Surrogate-model predictions

* corundum (aluminium oxide), Na–Mn defect pair (Na_i–Mn_i): ML-predicted HSE pair binding energy (Mn_i⁺⁴ + Na_i⁺¹ ⇌ (Mn_i–Na_i)⁺⁵, energy released on pairing) -1.17 eV
* monoclinic zirconium oxide, Cd–Ba defect pair (Cd_Zr–Ba_Zr): ML-HSE pair binding energy (Ba_Zr⁻² + Cd_Zr⁻² ⇌ (Ba_Zr–Cd_Zr)⁻⁴, energy released on pairing) -0.4 eV